Estimated by a model fitted to DFT

According to estimated HSE06 hybrid DFT, the Ga_Al-Mn_Al complex in AlN has a binding energy E_b (energy cost of separating the pair) for Ga_Al× + Mn_Al• → (Ga_Al-Mn_Al)• of 0.02 eV. According to ML-HSE06 hybrid DFT, the Sc_Al-Nᵢ complex in α-Al₂O₃ (R-3c, no. 167) (remark: shallow levels aren't counted) has a (3-/1-) thermodynamic transition level above the valence band edge of 8.09 eV. At the ML-predicted HSE06 hybrid DFT level, the Bi_C-Se_Si complex in 4H-SiC (P6₃mc, no. 186) (remark: shallow levels aren't counted) shows a (2+/3+) thermodynamic transition level above the valence band edge of 1.15 eV. According to ML-estimated r2SCAN meta-GGA, C diffusing interstitially in hexagonal Si₃N₄ (P6₃/m, no. 176) (β-phase, q = -2) has a migration barrier of 1.05 eV. At the surrogate r2SCAN meta-GGA level, Fe diffusing interstitially in monoclinic InGaZnO₄ (P2/m, no. 10) (ordered crystalline, q = 0) shows a migration barrier of 0.48 eV. At the ML-r2SCAN meta-GGA level, Si-vacancy-assisted migration of Si-site Pd in cubic CoSi₂ (Fm-3m, no. 225) (fluorite-type) shows a migration barrier of 1.86 eV. According to surrogate HSE06 hybrid DFT, the P_Mo-Sn_Mo complex in 2H-MoS₂ has a binding energy E_b (energy cost of separating the pair) for neutral pair from neutral constituents of 0.29 eV. According to surrogate HSE06 hybrid DFT, the Cu_Cd-In_Cd complex in CdTe has a binding energy E_b (energy cost of separating the pair) for Fermi energy at mid-gap of 0.33 eV. According to ML-predicted r2SCAN meta-GGA, W-vacancy-assisted migration of W-site As in W has a migration barrier of 2.14 eV. At the estimated HSE06 hybrid DFT level, the O_Ge-W_Ge complex in rutile GeO₂ (remark: shallow levels aren't counted) shows a (1-/0) thermodynamic transition level above the valence band edge of 3.07 eV. According to surrogate HSE06 hybrid DFT, C migration by the interstitial mechanism in HfSiO4 (I41/amd) (zircon-type, charge +2) has a migration barrier of 1.82 eV. At the ML-predicted HSE06 hybrid DFT level, Sn on Ga's site next to interstitial Cu in wurtzite GaN (P63mc) shows a binding energy E_b (energy cost of separating the pair) for Sn_Ga• + Cuᵢ• → (Sn_Ga-Cuᵢ)•• of -0.42 eV.